{"formula": "La/ZnSe(001) Schottky contact", "xc": "ML-DFT-r2SCAN", "interface energy [J m⁻²]": -4.34}